Estimates, from a fitted model

Each compound, then its ML-estimated hardness [gigapascals]
Pr0.9Fe4Co0.1Sb11.9, 4.44
Rh3B, 7.6
Mn1 O2 Pb1, 2.89
MnErCuS3, 2.63
Al8As4C3, 6.5
H8 Si11, 4.40
MgPt2Se3, 2.77
As1 Pt6, 2.49
C5 Hf1 Nb1 Ti1 Tm1 Zr1, 19.8
Ta0.9Hf0.1C0.94, 21.2
YPrRh3, 3.54
LaAlC0.82Ge0.18, 5.5
SrDyAgS3, 2.24
O3 Pb1 Zn1, 5.2
YCrOSe2, 4.80
Cr11Ge8, 5.4
HoIr0.4Ge2Rh0.6, 4.38
Si2C, 18.9
B2 Zr3, 14.1
Ti0.87W0.13C, 32.1
C1 Eu1 Nb1 Ti1 Zr1, 5.4
Ga0.97In0.03As, 6.5
W0.9Ni0.1C4.2, 35.2
Al1 B1 Zr1, 10.0